Surrogate-model predictions

We ran surrogate HSE06 on the K_{i}-P_{In} associate in ZB InP and found that its E_bind ((P_{In}-K_{i})^{3+} from P_{In}^{2+} + K_{i}^{+}, positive if bound) is -0.55 eV. When the V_{P}-Sb_{Ga} associate in zincblende GaP is calculated with estimated HSE06, the E_bind (neutral defects, positive if bound) is 2.24 eV. We ran surrogate HSE06 on the Re_{Hf}-Al_{Hf} associate in monoclinic HfO2 and found that its E_bind ((Al_{Hf}-Re_{Hf})^{2-} from Al_{Hf}^{-} + Re_{Hf}^{-}, positive if bound) is -0.05 eV. We ran ML-predicted HSE06 on the Sn_{Ge}-In_{Si} associate in zincblende SiGe (an ordered alloy) and found that its E_bind (neutral defects, positive if bound) is -0.08 eV. When the Ni_{i}-Na_{Ce} associate in fluorite CeO2 is calculated with estimated HSE06, the E_bind (neutral defects, positive if bound) is 4.52 eV. When the Fe_{i}-Al_{i} associate in alpha-Al2O3 [R-3c] is calculated with surrogate HSE06, the E_bind ((Al_{i}-Fe_{i})^{5+} from Al_{i}^{3+} + Fe_{i}^{2+}, positive if bound) is -1.63 eV. When the O_{i}-C_{i} associate in beta-Si3N4 is calculated with surrogate HSE06, the E_bind (neutral defects, positive if bound) is 3.26 eV. We ran estimated HSE06 on the Cr_{i}-S_{O} associate in wurtzite ZnO and found that its E_bind (Fermi level at the conduction band minimum, positive if bound) is 0.09 eV.